Estimates, from a fitted model

Each compound, then its ML-estimated refractive index n
Ag₃TaS₄, 2.26
Sb0.03Lu0.97F3, 1.56
AlLi₅CCl₂O₁₀, 1.53
Ba₂H₂S₃O₁₂, 1.60
MgGeP₂, 2.95
NiLi₂F₄, 1.42
Zn₄NaSbO₇, 1.92
N₂H₈PbCl₆, 1.78
BaI2(H2O)6, 1.64
MnH₄Br₂O₂, 1.72
Tb₂CoCr₂O₁₄W₂, 2.24
InClBr₂, 1.91
W₂CdO₄F₆, 1.72
Zn₂CuSb₂O₈ (space group P1̄), 2.01
SrMgC₂O₆, 1.63
BaRh2(P2O7)2 (space group P-1), 1.85
HoNaSe₂ (space group R3̄m), 2.40
NiSiO₃, 1.80
Rb₂BH₄FO₄ (space group P4/nmm), 1.47
K2LiGdCr3O12, 1.87
CCl6H8N2, 1.62
Rb3CoPbC7N8, 1.65
In₂Li₂B₂O₇, 1.76
PdSc₂Se₅, 3.48
Al₀.₈Ga₀.₂N, 2.13
NiCaSiO₄, 1.77
Li₂Si₂S₅ (space group Cmcm), 2.05
Rb2LaBr5, 1.75
Zn₄TlCa₂F₁₃, 1.52
MoTbBr₃O₃, 2.04
BaK₂ClF₃, 1.48
HgAlZrO4, 2.10